ML estimates for possibly hypothetical materials (not first-principles results)

At the ML model of the study of a defect (r2SCAN, against HSE06's band edges) level, the H interstitial in trigonal Sr$_3$Ga$_3$SbSi$_2$O$_{14}$ (No. 150) (remark: further charges may be stable) shows a defect's formation energy in mid-gap, under the growth that favours it of 0.46 eV.
According to ML-r2SCAN+rVV10 on a learned potential's paths, $\mathrm{O_{i}}$ diffusion in cubic quicklime (CaO) (No. 225) (path: the easiest) has a migration barrier of 0.70 eV.
At the ML-r²SCAN level, triclinic calcium vanadium oxide CaV$_2$O$_4$ (No. 2) (temperature: 300) shows a mean lattice thermal conductivity with one isotope of each element at 300 K by the Boltzmann equation in r2SCAN of 13.5 W/(m K).
According to ML-HSE06 with spin–orbit coupling, In0.5Ga0.5As/In0.375Ga0.625As on GaSb(001) (remark: this method failed a lab check) has an electron barrier from the first layer into the second of -0.01 eV.
According to ML-r2SCAN with HSE06 band edges, a P substitutional on Se in orthorhombic Sc$_2$SeS$_2$ (No. 71) (growth conditions giving the lowest defect formation energy) (remark: further charges may be stable) has a formation energy with Fermi level in mid gap of 1.22 eV.
According to ML-r²SCAN, Rh2Ni (Pm) has a plasma frequency of 5.45 eV.
According to ML-r2SCAN+rVV10, a-Te$_{22}$Hf$_6$Ti$_{5.3}$O$_{66.7}$ (remark: a learned potential made the glass) has a formation energy of -1.90 eV/atom.
According to ML-r²SCAN, Cs2KOsO6 (Fmm2) has a bulk modulus of 26.9 GPa.
According to ML-r²SCAN, monoclinic barium yttrium aluminum oxide Ba$_6$Y$_2$Al$_4$O$_{15}$ (No. 5) has a predicted band gap of 4.74 eV.
According to ML-r²SCAN, Ta21Fe11Ni5 (Cmmm) has a formation energy of -0.10 eV/atom.
According to ML-r²SCAN, tetragonal tantalum cobalt indium antimonide Ta$_2$Co$_2$InSb (No. 122) has a static dielectric constant of 31.8.
According to ML-r2SCAN+rVV10, 1L-MoSi$_2$N$_4$ on an AuAl$_2$(111) electrode has a unrelaxed work of separation of 0.30 J/m².
At the ML-r2SCAN+rVV10 level, Pb(001) on LiAlO2(100) (γ-LiAlO2 structure) (remark: this method failed a lab check) shows a work of separation of 0.29 J/m².
According to ML-r2SCAN+rVV10, tetragonal cesium thallium calcium chloride Cs$_2$TlCa$_2$Cl$_7$ (No. 139) has an electron effective mass of 1.01 m_e.
According to ML-r²SCAN, Nb8Ru3Se (P21/m) has a resistivity at 300 K of 92 μΩ cm.
At the ML-r2SCAN+rVV10 level, Pm-3m ZrRu(110) on Pbcn W2C(101), fit 2 (remark: this method failed a lab check) shows a work of separation of 4.49 J/m².